Note: every value here is a machine-learned estimate of the named method's result; none was calculated or measured. Some random noise has been added.

Property: interstitial binding energy (relative to the existing neutral cluster and a distant neutral interstitial, positive if bound); system: a single W interstitial attached to a vacancy with two In on neighbouring lattice sites in Ge (Fd-3m); ML-HSE06 value: 2.0 eV.
When substitutional As on the Si site adjacent to the Al_i defect in SiGe (F-43m) is treated with ML-HSE06, the binding energy (cost of moving the two defects far apart, all species neutral) is 0.1 eV.
The ML-HSE06 value of the neutral-interstitial binding energy for the complex formed when an extra O atom between lattice sites joins a vacancy decorated with one B on adjacent substitutional sites in silicon is about 2.41 eV.
Estimated pairwise binding energy for the nearest-neighbour configuration of Hf on the Si sublattice and an interstitial Ag atom in silicon (remark: all defects neutral) (ML-HSE06): about 2.0 eV.
At the ML-HSE06 level, the binding energy (neutral pair relative to its separate neutral parts, positive if bound) for a pair of adjacent defects in Ge comprising Li at an interstitial site and the F-on-Ge substitution is 1.90 eV.
In the ML-HSE06 description of substitutional Sb immediately neighbouring substitutional La in Ge (Fd-3m), the pair binding energy (neutral charge states, negative if unbound) is about 1.5 eV.
Density functional theory with ML-HSE06 puts the binding energy (cost of moving the two defects far apart, all species neutral) for Ge (Fd-3m) with substitutional Ag on the Ge site sitting right next to Zr at an interstitial site at about 2.3 eV.
Turning to a complex of F on a host lattice site and an extra Mo atom between lattice sites at nearest-neighbour separation in Ge (Fd-3m), the ML-HSE06 binding energy (separated minus paired, all defects neutral) amounts to 2.7 eV.
The entry for the Y_Si substitutional defect adjacent to substitutional Cu on the Si site in silicon records the ML-HSE06 pair binding energy (energy of the isolated neutral defects minus that of the neutral pair) as 2.2 eV.
The ML-HSE06 prediction for the total binding energy (neutral cluster relative to all its separate neutral parts, positive if bound) of a cluster of three Bi and one S substituted next to a vacancy in germanium is about 7.2 eV.
Next is a complex of one vacancy and two Sb and one N on adjoining lattice sites in silicon (remark: all defects neutral), where ML-HSE06 puts the overall binding energy at 5.68 eV.
At the ML-HSE06 level, the binding energy (cost of moving the two defects far apart, all species neutral) for Si on a host lattice site directly beside a single B interstitial in Ge (Fd-3m) is 0.3 eV.
In this work, the pair binding strength (energy by which the neutral pair lies below its separate neutral constituents) for the first-neighbour pair formed by a single Ru interstitial and Bi on the Si sublattice in Si at the ML-HSE06 level is 0.02 eV.
Using ML-HSE06, we find that the binding energy (cost of moving the two defects far apart, all species neutral) for SiGe (F-43m) containing Ca occupying one Ge site and the Ca-on-Ge substitution as nearest neighbours is about 2.0 eV.
Our ML-HSE06 estimate of the binding energy (separated minus paired, all defects neutral) for SiGe, ordered as zinc blende (the real alloy is random) containing substitutional Re on the Ge site and substitutional Y on the Ge site as nearest neighbours is 1.29 eV.
The ML-HSE06 value of the pair stabilization energy (energy saved by combining two neutral defects into a neutral complex) for the first-neighbour pair formed by Cr occupying one Si site and the As-on-Si substitution in silicon is 1.8 eV.
